Calculated results with some random noise added

Formula  Symmetry  System  Theory  Remark  Result
wurtzite GaN  P63mc  interstitial H  approximate HSE06  -  (+1/-1) CTL above the VBM 2.47 eV
cubic C  Fd-3m  As_C-Sn_C complex  approximate HSE06  As_C–Sn_C(0) may not be converged; As_C–Sn_C(-1) may not be converged; at or just beyond a band edge in HSE06  (0/-1) CTL above the VBM 5.24 eV
monoclinic ZrO2  -  Nb_Zr-H_i complex  approximate HSE06  -  (+1/0) CTL above the VBM 3.78 eV
α-quartz GeO2  P3121  Ge vacancy  approximate HSE06  v_Ge can rearrange into a lower defect  (0/-2) CTL above the VBM 4.03 eV
4H-SiC  P63mc  S on C's site next to interstitial F  approximate HSE06  -  (+3/+1) CTL above the VBM 0.55 eV
cubic CaF2  Fm-3m  Y_Ca-Va_Ca complex  approximate HSE06  the host may rearrange around Y_Ca–v_Ca(+1)  (+1/0) CTL above the VBM 0.92 eV
beta-Ga2O3  -  Li_Ga  approximate HSE06  -  (-1/-2) CTL above the VBM 1.86 eV
baddeleyite-type HfO2  -  C_O-Ta_Hf complex  approximate HSE06  -  (-1/-2) CTL above the VBM 5.54 eV
monoclinic ordered Hf0.5Zr0.5O2  Pc  Al_Zr-Ta_Hf complex, ordered alloy structure  approximate HSE06  -  (0/-1) CTL above the VBM 4.94 eV
monoclinic InGaZnO4  P2/m  Sn_In-Va_In complex, ordered alloy structure  approximate HSE06  the host may rearrange around Sn_In–v_In(+1)  (+1/-1) CTL above the VBM 1.59 eV
BN  F-43m  Mg on B's site next to a vacancy of B  approximate HSE06  Mg_B–v_B(+1) can rearrange into a lower defect; the host may rearrange around Mg_B–v_B(+1); Mg_B–v_B(0) can rearrange into a lower defect; Mg_B–v_B can rearrange into a lower defect  (+1/0) CTL above the VBM 0.36 eV
rhombohedral perovskite LaAlO3  -  Mg_Al-Va_La complex  approximate HSE06  the host may rearrange around Mg_Al–v_La(+1); a lower state of Mg_Al–v_La(+1) may be missing; the host may rearrange around Mg_Al–v_La(0)  (+1/0) CTL above the VBM 0.2 eV
beta-Si3N4  P63/m  Va_Si-H_i complex  approximate HSE06  the host may rearrange around v_Si–H_i(+1); the host may rearrange around v_Si–H_i(0)  (+1/0) CTL above the VBM -0.18 eV
cubic Y2O3  Ia-3  Ge_Y-Si_Y complex  approximate HSE06  -  (0/-2) CTL above the VBM 5.04 eV
zinc-blende GaAs  F-43m  Cu on Ga's site next to Mg on Ga's site  approximate HSE06  -  (-1/-2) CTL above the VBM 0.4 eV
diamond cubic Si  -  Sn_Si-Cu_i complex  approximate HSE06  -  (+1/0) CTL above the VBM 0.63 eV
rock salt MgO  -  B_Mg-H_i complex  approximate HSE06  -  (+2/0) CTL above the VBM 3.67 eV
bixbyite In2O3  -  O_i-O_i complex  approximate HSE06  -  (+1/0) CTL above the VBM 1.04 eV
low quartz (SiO2)  -  Ge_Si-S_O complex  approximate HSE06  the host may rearrange around Ge_Si–S_O(-2)  (-1/-2) CTL above the VBM 6.61 eV
wurtzite AlN  P63mc  Li on Al's site next to S on N's site  approximate HSE06  -  (0/-1) CTL above the VBM 1.01 eV
alpha-Al2O3  -  Ge_Al-O_i complex  approximate HSE06  -  (+2/+1) CTL above the VBM 1.06 eV
zinc-blende ZnS  F-43m  Ag on Zn's site next to interstitial H  approximate HSE06  -  (+1/0) CTL above the VBM 0.31 eV
wurtzite ZnO  P63mc  F on O's site next to N on O's site  approximate HSE06  F_O–N_O(+5) has rearranged away from the named sites; F_O–N_O(+5) may not be converged  (+5/+1) CTL above the VBM -0.28 eV
2H-WSe2  -  H_i-H_i complex  approximate HSE06  -  (+2/0) CTL above the VBM 0.45 eV